Estimates for ideal, clean interfaces

## cubic FeNi3(111)/orthorhombic titanium digermanide (010) interface
ML-predicted r²SCAN+rVV10 results
work of separation: 3.4 J/m²

## orthorhombic silicon diselenide (100)/rhombohedral Ba3As2O8(0001) interface
ML-predicted r²SCAN+rVV10 results
work of separation: 0.2 J/m²

## orthorhombic Pd3Te2(021)/trigonal lanthanum oxide (0001) interface
ML-predicted r²SCAN+rVV10 results
remark: this method failed a lab check: work of separation
work of separation: 0.8 J/m²

## tetragonal tantalum dioxide (101)/monoclinic ScAl3N4(010) [wurtzite (11-20)] interface
ML-predicted r²SCAN+rVV10 results
remark: this method failed a lab check: work of separation
work of separation: 3 J/m²

## monoclinic zirconium tritelluride (001)/hexagonal Sc5Si3(10-10) interface
ML-predicted r²SCAN+rVV10 results
work of separation: 2 J/m²

## tetragonal Cs2HgO2(001)/NaCl-type sodium iodide (100) interface
ML-predicted r²SCAN+rVV10 results
work of separation: 0.2 J/m²

## hexagonal hafnium(0001)/orthorhombic zirconium monosilicide (111) interface
ML-predicted r²SCAN+rVV10 results
work of separation: 3.3 J/m²

## hexagonal lanthanum(0001)/hexagonal LaCu2(0001) interface
ML-predicted r²SCAN+rVV10 results
work of separation: 2.6 J/m²